{"compound": "AlSrSiCl", "space_group": "P3m1", "method": "ML-r²SCAN", "remark": "without LO-TO splitting", "highest zone-center phonon [cm⁻¹]": 394}
{"compound": "HfO5C2", "space_group": "Pnna", "method": "ML-r²SCAN", "remark": "without LO-TO splitting", "highest zone-center phonon [cm⁻¹]": 1747}
{"compound": "Nb3YO9", "space_group": "C2/m", "method": "ML-HSE", "remark": "without LO-TO splitting", "highest zone-center phonon [cm⁻¹]": 948}
{"compound": "CoAgTeO4", "space_group": "P-1", "method": "ML-r²SCAN+U", "remark": "without LO-TO splitting", "highest zone-center phonon [cm⁻¹]": 721}
{"compound": "MgRbAs", "space_group": "P4/nmm", "method": "ML-r²SCAN+rVV10", "remark": "without LO-TO splitting", "highest zone-center phonon [cm⁻¹]": 293}
{"compound": "Te4Mo3H4O10F12", "space_group": "P-31m", "method": "ML-r²SCAN+rVV10", "remark": "without LO-TO splitting", "highest zone-center phonon [cm⁻¹]": 3127}
{"compound": "CaTa2O6", "space_group": "P321", "method": "ML-r²SCAN", "remark": "without LO-TO splitting", "highest zone-center phonon [cm⁻¹]": 885}
{"compound": "Y2B2Se3S3", "space_group": "P-3", "method": "ML-r²SCAN", "remark": "without LO-TO splitting", "highest zone-center phonon [cm⁻¹]": 941}
{"compound": "calcium aluminum silicon nitride", "space_group": "Cc", "method": "ML-r²SCAN", "remark": "without LO-TO splitting", "highest zone-center phonon [cm⁻¹]": 958}
{"compound": "Ra5B4O10F2", "space_group": "P-1", "method": "ML-r²SCAN", "remark": "without LO-TO splitting", "highest zone-center phonon [cm⁻¹]": 1356}
{"compound": "Fr2MgH4", "space_group": "I4/mmm", "method": "ML-r²SCAN", "remark": "without LO-TO splitting", "highest zone-center phonon [cm⁻¹]": 1073}
{"compound": "Y2MnAlO6", "space_group": "P21/c", "method": "ML-r²SCAN+U", "remark": "without LO-TO splitting", "highest zone-center phonon [cm⁻¹]": 701}
{"compound": "ZnLa4Se3", "space_group": "I4/mmm", "method": "ML-r²SCAN+rVV10", "remark": "without LO-TO splitting", "highest zone-center phonon [cm⁻¹]": 183}
{"compound": "TcTi2O6", "space_group": "P-421m", "method": "ML-r²SCAN+U", "remark": "without LO-TO splitting", "highest zone-center phonon [cm⁻¹]": 810}
{"compound": "Pd3Ca2O8", "space_group": "C2/m", "method": "ML-r²SCAN", "remark": "without LO-TO splitting", "highest zone-center phonon [cm⁻¹]": 633}
{"compound": "Sr4MgFe2O6Se2", "space_group": "P-1", "method": "ML-r²SCAN", "remark": "without LO-TO splitting", "highest zone-center phonon [cm⁻¹]": 702}